Approximate values from a learned model for possibly hypothetical materials.

## Ti2PdCu2 (space group Immm), (110) surface
an ML model of the study of adsorption in HSE06+D4 (starting from r²SCAN's structures) results
energy of adsorption of CO from the D4-corrected HSE06 hybrid functional: -2.46 eV

## C$_{6}$H$_{3}$Na$_{2}$N$_{3}$O$_{7}$ (space group No. 4)
ML-r²SCAN+rVV10 results
electron band mass: 8.9 m0

## MgWO4 (space group P2/c), Pb on Mg's site
ML-r²SCAN with HSE06 band edges results
remark: further charges may be stable
trap level E$_{t}$ − E$_{v}$ (1+/0): 2.64 eV

## Mn$_{2}$GeSe$_{3}$ (space group No. 72)
ML-r²SCAN results
estimated energy band gap: 1.01 eV

## PrOI(001) (P4/nmm) deposited on CaSe(100) (Fm$\bar{3}$m)
ML-r²SCAN+rVV10 with HSE06 band edges results
remark: 4f levels left out
VBO (PrOI − CaSe): -1.90 eV

## Nb$_{6}$Fe$_{5}$Bi$_{5}$O$_{30}$ (space group No. 30), (012)-oriented surface
ML-r²SCAN+rVV10 results
surface energy per unit area: 1.15 J m⁻²

## amorphous SiO2/HfO2 with an oxide layer of 50% Lu and 50% Ti
ML-r²SCAN results
remark: a learned potential made the glass; this method failed a lab check; the HfO2 is largely crystalline
V$_{th}$ shift: -0.091 V

## In0.4375Ga0.5625P/Al0.625Ga0.375As0.3125Sb0.6875 on InP(001)
ML-HSE06+SOC results
remark: this method failed a lab check
CBO (Al$_{0.625}$Ga$_{0.375}$As$_{0.3125}$Sb$_{0.6875}$ − In$_{0.4375}$Ga$_{0.5625}$P): 0.53 eV

## Nb2OsH2 (space group I4/mmm)
ML-r²SCAN, quasi-harmonic to first order results
average linear CTE at room temperature (r2SCAN): 6.7 ppm/K

## Zr$_{3}$Ru$_{4}$Zn (space group No. 229), (110)-oriented surface
ML-r²SCAN results
surface energy per unit area: 2.26 J m⁻²

## InAl$_{3}$P$_{4}$ (space group No. 215), Si-on-Al substitution (SiAl)
an ML model of the study of a defect (r²SCAN, against HSE06's band edges, with one trapped carrier's self-interaction removed) results
remark: further charges may be stable
E$_{f}$(defect) at E$_{F}$ = (E$_{V}$ + E$_{C}$)/2 for the most favorable chemical potentials: 0.06 eV

## BaMgAlTaO$_{6}$ (space group No. 42)
ML-r²SCAN, quasi-harmonic to first order results
average linear CTE at room temperature (r2SCAN): 8.7 ppm/K

## Sb$_{2}$O$_{3}$ (space group No. 14)
ML-HSE06 results
estimated energy band gap: 3.70 eV

## RbNa$_{3}$Li$_{12}$Si$_{4}$O$_{16}$ (space group No. 87)
ML-r²SCAN, quasi-harmonic to first order results
average linear CTE at room temperature (r2SCAN): 18.5 ppm/K

## Bi$_{4}$O$_{5}$F$_{2}$ (space group No. 4)
ML-HSE06 results
high-frequency relative permittivity: 4.31

## NbIr/c-BN(001) metal-semiconductor junction
ML-r²SCAN results
interfacial energy per unit area (γ$_{int}$): 3.80 J m⁻²